crystal	method	remark	Schottky barrier height for electrons [eV]
Sc5Si3 on Si (111), with Ga segregated at the interface	ML-r²SCAN with HSE06 band edges	this method failed a lab check	0.28
ZrB2 on AlGaAs2 (110)	ML-r²SCAN with HSE06 band edges	this method failed a lab check	0.72
TiAl3 on diamond (111)	ML-r²SCAN with HSE06 band edges	this method failed a lab check	4.20
RhTe2 on 3C-SiC(001)	ML-r²SCAN with HSE06 band edges	this method failed a lab check	0.34
Cu2Sb on ZnO (0001)	ML-r²SCAN with HSE06 band edges	this method failed a lab check	-0.26
Lu on 6H-SiC (0001)	ML-r²SCAN with HSE06 band edges	this method failed a lab check	1.07
Pd2Ga on diamond (100)	ML-r²SCAN with HSE06 band edges	this method failed a lab check	4.48
CoSn2 on GaN (10-10)	ML-r²SCAN with HSE06 band edges	this method failed a lab check	1.15
ZrC on Si (100), with Sr segregated at the interface	ML-r²SCAN with HSE06 band edges	this method failed a lab check	0.24
LaH2 on H-terminated diamond(111)	ML-r²SCAN with HSE06 band edges	this method failed a lab check	3.73
YH2 on Ge (100)	ML-r²SCAN with HSE06 band edges	this method failed a lab check	0.29
YS on AlGaN2 (0001)	ML-r²SCAN with HSE06 band edges	this method failed a lab check	1.34
Yb on α-Ga2O3 (0001)	ML-r²SCAN with HSE06 band edges	this method failed a lab check	-0.08
Ti4P3 on 3C-SiC (100)	ML-r²SCAN with HSE06 band edges	this method failed a lab check	0.35
Zr2Ag on c-BN (001)	ML-r²SCAN with HSE06 band edges	this method failed a lab check	3.09
Ti2Ga on 3C-SiC (110)	ML-r²SCAN with HSE06 band edges	this method failed a lab check	0.29